Estimates for ideal, clean interfaces

compound	method	remark	work of separation W_sep [J/m^2]
hexagonal WSe₂(0001) on top of tetragonal KInTe₂(100)	ML-predicted r2SCAN+rVV10	-	0.22
cubic LiCl(100) on top of tetragonal Bi₂O₂Te(112)	ML-predicted r2SCAN+rVV10	-	0.33
P63/mmc NbSe2(0001) on P-3m1 ZrTe2(0001)	ML-predicted r2SCAN+rVV10	-	0.31
orthorhombic TiB(001) on top of orthorhombic Cu₂GeTe₃(010)	ML-predicted r2SCAN+rVV10	-	2.57
Pnma CoB(001) on Pnma BaI2(100)	ML-predicted r2SCAN+rVV10	this method failed a lab check: work of separation	0.93
orthorhombic SrNbO₃(010) on top of cubic Pt(100)	ML-predicted r2SCAN+rVV10	-	3.61
Pm-3m LaMg(100) on I-4 ZnGa2Te4(100)	ML-predicted r2SCAN+rVV10	this method failed a lab check: work of separation	1.97
orthorhombic KAs(001) on top of cubic CdO(100)	ML-predicted r2SCAN+rVV10	-	0.52
cubic V₃Si(110) on top of cubic Pd(100)	ML-predicted r2SCAN+rVV10	-	4.96
orthorhombic NiGe(001) on top of orthorhombic Ti₉Se₂(010)	ML-predicted r2SCAN+rVV10	-	2.29
Pm-3m YPt3(100) on P42/mnm IrO2(110)	ML-predicted r2SCAN+rVV10	-	3.33
hexagonal Ti₂GaN(0001) on top of hexagonal Sc₅Ge₃(0001)	ML-predicted r2SCAN+rVV10	-	3.56
Im-3m Nb(100) on I4/mmm Ca4Sb2O(001)	ML-predicted r2SCAN+rVV10	this method failed a lab check: work of separation	1.63
cubic TiN(100) on top of rhombohedral Ba₂PCl(101̄4)	ML-predicted r2SCAN+rVV10	this method failed a lab check: work of separation	0.68
cubic AlSb(100) on top of cubic CsAu(110)	ML-predicted r2SCAN+rVV10	-	0.84
Pnnm CrB4(001) on P21/c MoO2(100)	ML-predicted r2SCAN+rVV10	-	2.55
Ag(111) coating on B-ended rhenium diboride-structured ReB₂(0001)	ML-predicted r2SCAN+rVV10	this method has passed no lab check, and failed one on pairs that react	1.72
trigonal Sb₂Te(0001) on top of orthorhombic Ir₂Si(010)	ML-predicted r2SCAN+rVV10	-	1.61
Cmcm TiSi2(010) on P63/mmc MnSb(10-10)	ML-predicted r2SCAN+rVV10	-	2.09
cubic Ni₃Ge(100) on top of hexagonal Ta₅N₆(101̄0)	ML-predicted r2SCAN+rVV10	-	5.23
Zr(0001) coating on calcium hexaboride-structured LaB₆(111)	ML-predicted r2SCAN+rVV10	this method has passed no lab check, and failed one on pairs that react	3.04
orthorhombic DyCl₃(010) on top of tetragonal AgInSe₂(110)	ML-predicted r2SCAN+rVV10	-	0.2
cubic NdZn(100) on top of cubic Ni₃Ge(100)	ML-predicted r2SCAN+rVV10	-	4.03
P-4m2 CdZnTe2(100) [zincblende (110)] on I-42d CuAlSe2(110)	ML-predicted r2SCAN+rVV10	-	0.36
orthorhombic Cu₃Al(001) on top of hexagonal Hf₂S(0001)	ML-predicted r2SCAN+rVV10	-	3.65
cubic TiRe(100) on top of hexagonal Ru(0001)	ML-predicted r2SCAN+rVV10	-	5.58
cubic ErSb(100) on top of cubic V₃Ge(100)	ML-predicted r2SCAN+rVV10	-	2.07
cubic Pb(110) on top of hexagonal HfB₂(101̄1)	ML-predicted r2SCAN+rVV10	-	1.51
tetragonal MoO₂(001) on top of cubic Rh₂P(111)	ML-predicted r2SCAN+rVV10	-	1.94
orthorhombic CaSnO₃(001) on top of orthorhombic Na₂PtO₂(001)	ML-predicted r2SCAN+rVV10	-	0.99
Ir(001) coating on Ti-ended 312 MAX-structured Ti₃AlC₂(0001)	ML-predicted r2SCAN+rVV10	this method has passed no lab check, and failed one on pairs that react	6.77
cubic ErAs(100) on top of cubic NbIr₃(111)	ML-predicted r2SCAN+rVV10	-	2.76